Learned estimates of DFT results:

* interface of InAs1−xPx (x = 0.5) with Cd0.3125Mg0.6875S0.0625Se0.9375, (001) orientation, at the in-plane lattice constant of InP: ML-HSE06 + spin-orbit coupling (remark: this method failed a lab check) band offset VBM(InAs0.5P0.5) − VBM(Cd0.3125Mg0.6875S0.0625Se0.9375) 1.28 eV
* interface of In0.5Ga0.5As0.9375Sb0.0625 with InxGa1−xP (x = 0.9375), (001) orientation, at the in-plane lattice constant of InP: ML-HSE06 + spin-orbit coupling (remark: this method failed a lab check) band offset VBM(In0.5Ga0.5As0.9375Sb0.0625) − VBM(In0.9375Ga0.0625P) 0.51 eV
* interface of InxGa1−xAs (x = 0.5625) with ZnSe, (001) orientation, at the in-plane lattice constant of GaAs: ML-HSE06 + spin-orbit coupling (remark: this method failed a lab check) band offset VBM(In0.5625Ga0.4375As) − VBM(ZnSe) 1.10 eV
* interface of InxAl1−xP (x = 0.625) with In0.375Ga0.625As0.5625Sb0.4375, (001) orientation, at the in-plane lattice constant of GaAs: ML-HSE06 + spin-orbit coupling (remark: this method failed a lab check) band offset VBM(In0.625Al0.375P) − VBM(In0.375Ga0.625As0.5625Sb0.4375) -1.34 eV
* interface of AlAs1−xPx (x = 0.75) with AlAs1−xPx (x = 0.1875), (001) orientation, at the in-plane lattice constant of GaAs: ML-HSE06 + spin-orbit coupling (remark: this method failed a lab check) band offset VBM(AlAs0.25P0.75) − VBM(AlAs0.8125P0.1875) -0.17 eV
* interface of In0.3125Al0.6875As0.3125P0.6875 with InxAl1−xAs (x = 0.3125), (001) orientation, at the in-plane lattice constant of InP: ML-HSE06 + spin-orbit coupling (remark: this method failed a lab check) band offset VBM(In0.3125Al0.6875As0.3125P0.6875) − VBM(In0.3125Al0.6875As) -0.14 eV
* interface of In0.75Ga0.25As0.5625P0.4375 with AlAs1−xPx (x = 0.1875), (001) orientation, at the in-plane lattice constant of Si: ML-HSE06 + spin-orbit coupling (remark: this method failed a lab check) band offset VBM(In0.75Ga0.25As0.5625P0.4375) − VBM(AlAs0.8125P0.1875) 0.67 eV
* interface of InAs1−xPx (x = 0.875) with Zn0.9375Mg0.0625Se0.0625Te0.9375, (001) orientation, at the in-plane lattice constant of InP: ML-HSE06 + spin-orbit coupling (remark: this method failed a lab check) band offset VBM(InAs0.125P0.875) − VBM(Zn0.9375Mg0.0625Se0.0625Te0.9375) -0.40 eV
* interface of AlxGa1−xAs (x = 0.625) with InxGa1−xAs (x = 0.625), (001) orientation, at the in-plane lattice constant of GaP0.9375Sb0.0625: ML-HSE06 + spin-orbit coupling (remark: this method failed a lab check) band offset VBM(Al0.625Ga0.375As) − VBM(In0.625Ga0.375As) -0.57 eV
* Al0.6875Ga0.3125As0.1875Sb0.8125/GaSb on InP(110): ML-HSE06 + spin-orbit coupling (remark: this method failed a lab check) band offset VBM(Al0.6875Ga0.3125As0.1875Sb0.8125) − VBM(GaSb) -0.45 eV
* interface of MgS1−xSex (x = 0.4375) with AlAs1−xSbx (x = 0.25), (110) orientation, at the in-plane lattice constant of InP: ML-HSE06 + spin-orbit coupling (remark: this method failed a lab check) band offset VBM(MgS0.5625Se0.4375) − VBM(AlAs0.75Sb0.25) -2.11 eV
* interface of AlxGa1−xAs (x = 0.125) with In0.5Al0.3125Ga0.1875P, (001) orientation, at the in-plane lattice constant of GaAs: ML-HSE06 + spin-orbit coupling (remark: this method failed a lab check) band offset VBM(Al0.125Ga0.875As) − VBM(In0.5Al0.3125Ga0.1875P) 0.59 eV
* interface of InxGa1−xAs (x = 0.3125) with InxAl1−xAs (x = 0.9375), (110) orientation, at the in-plane lattice constant of InP: ML-HSE06 + spin-orbit coupling (remark: this method failed a lab check) band offset VBM(In0.3125Ga0.6875As) − VBM(In0.9375Al0.0625As) -0.08 eV
* ZnO/Al0.4375Ga0.5625N on GaN(10−10): ML-HSE06 + spin-orbit coupling (remark: this method failed a lab check) band offset VBM(ZnO) − VBM(Al0.4375Ga0.5625N) 0.34 eV
* In0.3125Ga0.6875As/GaAs0.9375P0.0625 on GaAs(110): ML-HSE06 + spin-orbit coupling (remark: this method failed a lab check) band offset VBM(In0.3125Ga0.6875As) − VBM(GaAs0.9375P0.0625) 0.20 eV
* interface of ZnO with AlxGa1−xN (x = 0.6875), (10−10) orientation, at the in-plane lattice constant of GaN: ML-HSE06 + spin-orbit coupling (remark: this method failed a lab check) band offset VBM(ZnO) − VBM(Al0.6875Ga0.3125N) 0.46 eV